Machine-learning estimates, not calculations

WSi2(110) [I4/mmm]/YOF(0001) [R-3m] stack; ML-estimated r²SCAN+rVV10 (remark: this method failed a lab check: work of separation); work of separation (WoS): 0.55 J/m2
V(110) [Im-3m]/AuI(001) [P42/ncm] stack; ML-estimated r²SCAN+rVV10 (remark: this method failed a lab check: work of separation); work of separation (WoS): 1.9 J/m2
Ta2Si(211) [I4/mcm]/VH2(111) [Fm-3m] stack; ML-estimated r²SCAN+rVV10; work of separation (WoS): 3.37 J/m2
P-3m1 MgO2H2(0001) on R-3m KLaTe2(0001); ML-estimated r²SCAN+rVV10; work of separation (WoS): 0.4 J/m2
P213 RhSi(111) on Fm-3m CaF2(111); ML-estimated r²SCAN+rVV10 (remark: this method failed a lab check: work of separation); work of separation (WoS): 0.79 J/m2
RhSi(111) [P213]/HfTe2(0001) [P-3m1] stack; ML-estimated r²SCAN+rVV10; work of separation (WoS): 1.45 J/m2
LaRh(010) [Cmcm]/MgSb2O6(001) [P42/mnm] stack; ML-estimated r²SCAN+rVV10 (remark: this method failed a lab check: work of separation); work of separation (WoS): 3.76 J/m2
ThOS(001) [P4/nmm]/SrMoO4(001) [I41/a] stack; ML-estimated r²SCAN+rVV10; work of separation (WoS): 1.04 J/m2
Fm-3m Rh2P(110) on Pm-3n V3Sb(110); ML-estimated r²SCAN+rVV10; work of separation (WoS): 4.85 J/m2
CoPt(101) [P4/mmm]/V2AlC(0001) [P63/mmc] stack; ML-estimated r²SCAN+rVV10; work of separation (WoS): 5.21 J/m2
ScPd3(110) [Pm-3m]/LaCuO3(10-14) [R-3c] stack; ML-estimated r²SCAN+rVV10; work of separation (WoS): 3.75 J/m2
KLuS2(0001) [R-3m]/Pb2OClF(001) [Cmme] stack; ML-estimated r²SCAN+rVV10; work of separation (WoS): 0.29 J/m2
P-3m1 Ni2In3(0001) on Im-3m Li(110); ML-estimated r²SCAN+rVV10; work of separation (WoS): 2.11 J/m2
Re(0001)/B-terminated W2B(001); ML-estimated r²SCAN+rVV10 (remark: this method has passed no lab check, and failed one on pairs that react); interfacial cleavage energy: 5.37 J/m2
Pm-3m VIr3(111) on P63/mmc Mg(10-10); ML-estimated r²SCAN+rVV10; work of separation (WoS): 3.17 J/m2
FePd(101) [P4/mmm]/TiSi2(010) [Cmcm] stack; ML-estimated r²SCAN+rVV10; work of separation (WoS): 3.66 J/m2